Compound  Theory  Remark  Work of separation [J m-2]
TiSi2-type RuAl2(111)/orthorhombic GeSe(100)  ML-r2SCAN+rVV10  this method failed a lab check  1.29
rhombohedral Sb(0001)/cubic Cu3NbS4(100), coincidence cell 2  ML-r2SCAN+rVV10  this method failed a lab check  0.59
tetragonal Co2B(110)/hexagonal K3Sb(10-11)  ML-r2SCAN+rVV10  this method failed a lab check  1.42
Pa-3 FeS2(100) on I41/amd BaCu2O2(001)  ML-r2SCAN+rVV10  this method failed a lab check  0.96
tetragonal Mo3B2(100)/fcc Au(111), coincidence cell 3  ML-r2SCAN+rVV10  this method failed a lab check  3.38
tetragonal ZnSiAs2(110)/orthorhombic Cs2P3(100)  ML-r2SCAN+rVV10  this method failed a lab check  0.44
fcc Pd(100)/tetragonal Ba2ZrO4(001)  ML-r2SCAN+rVV10  this method failed a lab check  1.23
trigonal La2O3(0001)/C-type Lu2O3(110)  ML-r2SCAN+rVV10  this method failed a lab check  1.63
orthorhombic Na2PtO2(001)/anti-Ruddlesden-Popper Ca4P2O(001)  ML-r2SCAN+rVV10  this method failed a lab check  0.91
tetragonal MoSi2(001)/cubic ScPtSb(110)  ML-r2SCAN+rVV10  this method failed a lab check  2.29
tetragonal Fe2B(101)/orthorhombic Pd3S(001)  ML-r2SCAN+rVV10  this method failed a lab check  3.45
α-W(111)/pyroxene-type BiGaO3(001)  ML-r2SCAN+rVV10  this method failed a lab check  2.34
hexagonal NiAs(10-10)/α-W(111)  ML-r2SCAN+rVV10  this method failed a lab check  3.61
bcc Nb(100)/orthorhombic LaAsTe(101)  ML-r2SCAN+rVV10  this method failed a lab check  2.16
orthorhombic Mo2C(010)/cubic HfRu(110)  ML-r2SCAN+rVV10  this method failed a lab check  4.59
cubic YPt3(100)/tetragonal AlInAs2(100) [zincblende (110)], coincidence cell 3  ML-r2SCAN+rVV10  this method failed a lab check  2.92
hexagonal MoS2(0001)/vacancy-ordered double perovskite Cs2ZrCl6(110)  ML-r2SCAN+rVV10  this method failed a lab check  0.18
cubic CoAl2O4(110)/rhombohedral BiAlO3(11-20)  ML-r2SCAN+rVV10  this method failed a lab check  3.36
orthorhombic MoO3(100)/cubic SrZrO3(100)  ML-r2SCAN+rVV10  this method failed a lab check  0.62
P21/m Zn3Mo2O9(001) on P42/mnm MgF2(110)  ML-r2SCAN+rVV10  this method failed a lab check  0.75
tetragonal Sn(110)/trigonal CaMg2N2(0001)  ML-r2SCAN+rVV10  this method failed a lab check  0.82
trigonal La2O3(0001)/trigonal Te(10-10)  ML-r2SCAN+rVV10  this method failed a lab check  0.33
α-Al(100)/α-Pt2Si(101)  ML-r2SCAN+rVV10  this method failed a lab check  2.94
half-Heusler HoAuSn(110)/tetragonal ZnP2(001)  ML-r2SCAN+rVV10  this method failed a lab check  1.26